Approximate values from a learned model for possibly hypothetical materials (not calculations):

With ML-r²SCAN+rVV10, we obtain for CuInSiGeS8 in I-4 an electron band mass of 1.13 mₑ.